However they are worded, all statements below give machine-learned estimates of the named method's results, not calculations or measurements. Some random noise has been added.

We consider the 1NN complex of an interstitial vanadium atom with Na at an interstitial site in cuprite Cu2O (remark: all defects neutral), for which the ML-estimated HSE06 pair binding energy is about 1.86 eV.
System: a single Hf interstitial adjacent to one Cl atom in an interstitial position in La2O3 (P-3m1); functional: ML-estimated HSE06; defect binding energy (pair and separate parts all uncharged, positive means bound): 4.48 eV.
The ML-estimated HSE06 data give the neutral-pair binding energy (positive when the pair is more stable than its separate neutral parts) for tetragonal SrTiO3 with the Mo_Sr substitutional defect sitting right next to H on the O sublattice as 1.5 eV.
The ML-estimated HSE06 prediction for the defect-pair binding energy of the Sb_O substitutional defect in the first coordination shell of the O monovacancy in hexagonal La2O3 (remark: all defects neutral) is 3.8 eV.
For an empty O lattice site and Sb substituting for Zr side by side in Hf0.5Zr0.5O2 in hafnia's polar orthorhombic form, with Hf and Zr in alternate (001) planes, we find the ML-estimated HSE06 binding energy (cost of moving the two defects far apart, all species neutral) to be 1.7 eV.
Going by ML-estimated HSE06, the pair binding energy (energy of the isolated neutral defects minus that of the neutral pair) for the nearest-neighbour configuration of an extra Ti atom on the monolayer and an added B atom on top of the layer in monolayer WS2 should be 3.8 eV.
ML-estimated HSE06 pair binding energy (energy of the isolated neutral defects minus that of the neutral pair) for the nearest-neighbour configuration of one Ta atom adsorbed on the sheet and one O atom in place of a host Mo atom in monolayer MoTe2: 3.59 eV.
The value we adopt for the ML-estimated HSE06 neutral-pair binding energy (positive when the pair is more stable than its separate neutral parts) of substitutional Cr on the B site paired with Zr substituting for B at nearest-neighbour distance in bulk hexagonal BN is about 1.2 eV.
The ML-estimated HSE06 data give the defect binding energy (pair and separate parts all uncharged, positive means bound) for the Pt_i defect as a nearest neighbour of Si at a site normally held by O in monoclinic ZrO2 as 4.23 eV.
For rhombohedral LaAlO3 with a vacancy left by a missing O atom sitting right next to one Pt atom in place of a host La atom (remark: all defects neutral), the ML-estimated HSE06 defect-defect binding energy is 2.46 eV.
The short answer is that the ML-estimated HSE06 complex binding energy (sum of the two neutral formation energies minus that of the neutral pair) for InP containing the F interstitial and Ru at an interstitial site as nearest neighbours is about 1.07 eV.
If you need the pairing energy (isolated neutral defects minus neutral pair, positive if bound) for Li substituting for Y paired with an interstitial Hf atom at nearest-neighbour distance in bixbyite Y2O3, ML-estimated HSE06 gives about 7.8 eV.
The short answer is that the ML-estimated HSE06 neutral binding energy (referenced to the two isolated neutral defects, positive if pairing is favoured) for H substituting for F and the Ge-on-Ca substitution side by side in fluorite CaF2 is 4.6 eV.
Checked the ML-estimated HSE06 neutral-pair binding energy (positive when the pair is more stable than its separate neutral parts) for As occupying one N site and a single O vacancy on neighbouring sites in Si2N2O and got about 0.9 eV.
The ML-estimated HSE06 result for the pairwise binding energy of a pair of adjacent defects in hafnon, HfSiO4 comprising Be on the Hf sublattice and a vacancy left by a missing O atom (remark: all defects neutral) is 6.1 eV.
Note on a defect pair in 4H-SiC with substitutional Pd on the Si site next to the N_i defect (remark: all defects neutral): binding energy with ML-estimated HSE06 is about 2.2 eV.
